Neural-network predictions for possibly hypothetical materials (not calculations):

formula; space group; case; functional; remark; result
Ba7Ta16VO48; P-31m; -; ML-r2SCAN; -; ε_elec from r2SCAN 3.83
ThAg2P2; P-3m1; -; ML-HSE06; -; estimated band gap 1.30 eV
Cd2Zn2TeS3; C2; (30-1) slab, from the bulk band edges; ML-HSE06; -; ionization energy 6.26 eV
iron digermanide; Fm-3m; (111) slab; ML-r2SCAN; -; work function φ 4.62 eV
V2AlC/6H-SiC(0001) metal-semiconductor junction; -; -; ML-r2SCAN with HSE06 band edges; this method failed a lab check; electron Schottky barrier 0.26 eV
tetragonal Cu2HgSiTe4(001)/spinel ZnCr2O4(100); -; -; ML-r2SCAN+rVV10; this method failed a lab check; interfacial work of separation 1.03 J m-2
amorphous 75SiO2–15.6La2O3–9.4Sc2O3 (mol%); -; -; an ML model of a learned potential; -; ρ_mass 3.59 g/cm3
SrBaZr2N2S2F2; Pmm2; -; ML-HSE06; -; estimated band gap 2.49 eV
La2GeCl2; P-3m1; -; ML-r2SCAN+rVV10; -; E_form -2.03 eV/atom
lithium scandium tungstate; C2/c; neutral oxygen vacancy, oxygen-rich environment; ML-r2SCAN; -; defect formation energy 5.28 eV
CuMgSi2O6; C2/c; Al on Si's site; ML-HSE06; further charges may be stable; (0/1-) CTL above the VBM 1.04 eV
ZrMo2N4; Fm-3m; neutral nitrogen vacancy, nitrogen-rich environment; ML-r2SCAN; -; defect formation energy 0.48 eV
Ba0.5Pb0.5Hf0.25Sn0.75O3/NaNbO3 on BaZrO3(001); -; -; an ML model of a dielectric-dependent hybrid + spin-orbit coupling; this method failed a lab check; VBO (Ba0.5Pb0.5Hf0.25Sn0.75O3 relative to NaNbO3) -0.24 eV
Cu24PbGe7; Imm2; -; ML-r2SCAN; -; bare plasma frequency ωpl 4.84 eV
amorphous Si17Ga9Se48Te26; -; -; ML-r2SCAN+D3; a learned potential made the glass; energy of formation per atom -0.26 eV/atom
K3Rb3As2; R-3m; substitutional magnesium impurity at the arsenic site, defect formation energy minimized over growth conditions; ML-r2SCAN+rVV10 with HSE06 band edges; further charges may be stable; midgap formation energy 1.16 eV